a-B₀.₅La₀.₅O₀.₉₁N₀.₃₉/4H-SiC stack / ML-r2SCAN with hybrid band edges (remark: a learned potential made the glass; this method failed a lab check) / CBO (barrier for electrons) 0.8 eV